{"compound": "trigonal In15Sb10Te2S3", "space_group": "P321, No. 150", "method": "ML-r2SCAN+rVV10", "predicted band gap [eV]": 0.00}
{"compound": "amorphous As35Se43Te22", "method": "ML-r2SCAN with HSE06's shift", "remark": "a learned potential made the glass; this method failed a lab check", "predicted Tauc gap [eV]": 1.13}
{"compound": "monoclinic hafnium tantalum carbide (Hf5TaC6)", "space_group": "C2/c, No. 15", "system": "(101) face", "method": "ML-BEEF-vdW, on RPBE's structures", "adsorption energy of H by BEEF-vdW [eV]": -0.18}
{"compound": "ScNiRhIn", "space_group": "Pmmm", "method": "ML-DFT (r2SCAN)", "plasma frequency [eV]": 4.70}
{"compound": "orthorhombic rubidium indium neptunium chloride (RbIn2NpCl6)", "space_group": "Pmm2, No. 25", "method": "ML-r2SCAN+rVV10", "shear modulus [GPa]": 6.5}
{"compound": "triclinic C8H10Sn2O4", "space_group": "P-1, No. 2", "method": "ML-r2SCAN+rVV10", "electron effective mass [electron masses]": 2.57}
{"compound": "triclinic TeZn", "space_group": "P1, No. 1", "system": "antimony on the tellurium site", "method": "an ML model of the study of a defect (r2SCAN+rVV10, against HSE06's band edges)", "remark": "further charges may be stable", "defect's formation energy in mid-gap, under the growth that favours it [eV]": 0.22}
{"compound": "triclinic Sc28MoSe14S7N16", "space_group": "P-1, No. 2", "method": "ML-DFT (r2SCAN)", "electronic permittivity": 8.9}
{"compound": "triclinic magnesium beryllium cadmium selenide (Mg3Be2Cd10Se15)", "space_group": "P-1, No. 2", "method": "ML-DFT (r2SCAN)", "mean lattice thermal conductivity with one isotope of each element at 300 K by the Boltzmann equation in r2SCAN [W/(m K)]": 3.02}
{"compound": "monoclinic hafnium chromium phosphide (HfCr5P3)", "space_group": "P21/m, No. 11", "method": "ML-DFT (r2SCAN)", "predicted band gap [eV]": 0.00}
{"compound": "melt-quenched amorphous yttrium titanium zinc oxide (Ti/(Y+Ti+Zn) = 0.34, Zn/(Y+Ti+Zn) = 0.23)", "method": "ML-r2SCAN+rVV10", "remark": "a learned potential made the glass", "density [g/cm³]": 4.89}
{"compound": "tetragonal YIr2B2C", "space_group": "I4/mmm, No. 139", "method": "ML-DFT (r2SCAN)", "plasma frequency [eV]": 4.99}
{"compound": "cubic Nb(110) on a hexagonal BaAgP(10-10) substrate", "method": "ML-r2SCAN+rVV10", "remark": "this method failed a lab check", "work of separation [J/m²]": 2.06}
{"compound": "cubic HoTl(110) on a tetragonal AgGaS2(101) substrate", "method": "ML-r2SCAN+rVV10", "remark": "this method failed a lab check", "work of separation [J/m²]": 1.75}
{"compound": "BaTi0.5Sn0.5O3/PbSn0.25Zr0.75O3 heterojunction on a (001) AgTaO3 substrate", "method": "an ML model of a dielectric-dependent hybrid+SOC", "remark": "this method failed a lab check", "hole barrier from the first layer into the second [eV]": -1.09}
{"compound": "melt-quenched amorphous tantalum zinc oxide (Zn/(Ta+Zn) = 0.39)", "method": "ML-r2SCAN+rVV10", "remark": "a learned potential made the glass", "formation energy [eV/atom]": -2.65}
{"compound": "monoclinic intermetallic Ni2RhZn8", "space_group": "Cm, No. 8", "method": "ML-DFT (r2SCAN)", "predicted band gap [eV]": 0.00}
{"compound": "Al0.1875Ga0.8125As0.25Sb0.75/GaAs heterojunction on a (001) In0.125Al0.875Sb substrate", "method": "ML-HSE06+SOC", "remark": "this method failed a lab check", "hole barrier from the first layer into the second [eV]": 0.07}
{"compound": "tetragonal intermetallic RhGaZnSn", "space_group": "I-4m2, No. 119", "method": "ML-DFT (r2SCAN)", "plasma frequency [eV]": 4.96}
{"compound": "amorphous As32Si19Se49", "method": "an ML model of a learned potential", "density [g/cm³]": 3.60}
{"compound": "Rh2Sn/BeTe(110) Schottky contact", "method": "ML-DFT (r2SCAN)", "interface energy [J/m²]": 0.76}
{"compound": "orthorhombic zirconium tantalum nitride (ZrTaN3)", "space_group": "Pnma, No. 62", "system": "(100) face", "method": "ML-DFT (r2SCAN)", "ionization energy [eV]": 5.79}
{"compound": "ScHfCAs", "space_group": "P4/mmm", "system": "neutral Sc vacancy, Sc-rich", "method": "ML-DFT (r2SCAN)", "formation energy [eV]": 6.11}
{"compound": "PdBi2/monolayer ZrS2 junction", "method": "ML-r2SCAN+rVV10", "unrelaxed work of separation [J/m²]": 0.47}